- KTaxSb1−xO3 (x = 0.5)/LaGaO3 interface (substrate: LaScO3(001)): an ML model of a dielectric-dependent hybrid + SOC (remark: this method failed a lab check) VBO (KTa0.5Sb0.5O3 relative to LaGaO3) -0.31 eV
- Hf2NiSi3 (Fmmm): ML-r²SCAN shear modulus 98 GPa
- BaHf2S4O9(1-21) surface (P-1): ML-RPBE adsorption energy of atomic nitrogen at the GGA-RPBE level 1.42 eV
- KNbO3/K0.5Ag0.5Nb0.75Sb0.25O3 on K0.5Ag0.5TaO3(001): an ML model of a dielectric-dependent hybrid + SOC (remark: this method failed a lab check) CBO (K0.5Ag0.5Nb0.75Sb0.25O3 relative to KNbO3) 0.11 eV
- CaZn3Al (I4mm): ML-r²SCAN incompressibility 62 GPa
- amorphous Al2O3/TiO2-doped Nb2O5 (10.5 mol% Al2O3 and 9.5 mol% TiO2): ML-r²SCAN+rVV10 (remark: a learned potential made the glass) ΔE_f -2.89 eV atom⁻¹
- RbLa2RuO6(100) surface (P2_1/c): ML-r²SCAN ionisation energy 2.64 eV
- Cu2Hg3S4 (P2_1/c), V_Hg: ML-r²SCAN+rVV10 with HSE06 band edges (remark: further charges may be stable) charge-state transition level (0/+1) referenced to the VBM 0.26 eV
- As2Se3 (P21/c), C on As's site, in the growth that favours it most: ML-r²SCAN+rVV10 with HSE06 band edges (remark: further charges may be stable) midgap formation energy 2.37 eV
- InAs1−xPx (x = 0.8125)/Al0.375Ga0.625As0.4375Sb0.5625 interface (substrate: GaAs0.5P0.5(110)): ML-HSE06 + SOC (remark: this method failed a lab check) CBO (Al0.375Ga0.625As0.4375Sb0.5625 relative to InAs0.1875P0.8125) 0.35 eV
- Y2TaIr3 (C2/m): ML-r²SCAN free-carrier plasma frequency 3.20 eV
- amorphous Sb58Se34As8: ML-r²SCAN+rVV10 (remark: a learned potential made the glass) density (d) 5.67 g cm⁻³
- SrCu2Al2(001) surface (P4/nmm): ML-r²SCAN vacuum work function 2.09 eV
- Li4Rh8SbTe3(310) surface (Pm-3m): ML-r²SCAN+rVV10 vacuum work function 3.98 eV
- Ag2ZnSiTe3S(11-2) surface (Cm): ML-r²SCAN surface energy σ 0.31 J m-2
- LaNb deposited on a-SiO2: ML-r²SCAN (remark: a learned potential made the glass; this method failed a lab check) EWF 3.10 eV
- amorphous Si0.84Al0.16O0.32N1.07: ML-r²SCAN (remark: a learned potential made the glass) ε(0) 8.1
- Li6Ca3Y5(100) surface (Immm): ML-RPBE adsorption energy of atomic nitrogen at the GGA-RPBE level -2.40 eV
- Pm-3m BaSnO3(100) on P42/mnm SnO2(110): ML-r²SCAN+rVV10 with HSE06 band edges VBO (BaSnO3 relative to SnO2) 0.45 eV
- Cu2MnHfS4 (Cc), Hf_Cu: ML-HSE06 (remark: further charges may be stable) charge-state transition level (−1/0) referenced to the VBM 2.12 eV
- SrAs2S2 (I4_1/amd), As_i: ML-r²SCAN+rVV10 with HSE06 band edges (remark: further charges may be stable) charge-state transition level (0/+1) referenced to the VBM 1.19 eV
- Ba3ZnTiWO9 (P3m1): ML-r²SCANh ε(0) 34.6
- AgAu5Bi (P4/mmm): ML-r²SCAN shear modulus 17.0 GPa
- V3Ge–InP(100) interface: ML-r²SCAN γ_int 0.24 J m-2